A missing Te atom in monoclinic lithium silver indium telluride (LiAg₃In₄Te₈) in C2 was studied in ML-r²SCAN with HSE06 band edges (remark: further charges may be stable), where its (-1/0) acceptor level above the valence band equals 1.05 eV. Within ML-r²SCAN+rVV10 with HSE06 band edges, the tetragonal Tb₂O₂Te(101)/orthorhombic CaSnO₃(010) interface (remark: 4f levels left out) is found to have a VBO (film − the substrate) of 2.89 eV. Within ML-r²SCAN+rVV10, amorphous Ta₂₂.₆Zr₆Pb₁.₅O₆₉.₉ (remark: a learned potential made the glass) is found to have a density of 7.30 g/cm3. Within ML-r²SCAN with HSE06 band edges, a substitutional N impurity at the S site in tetragonal copper magnesium indium sulfide (CuMg₂InS₄) in I4̄2m (remark: further charges may be stable) is found to have a (-1/0) acceptor level above the valence band of 1.09 eV.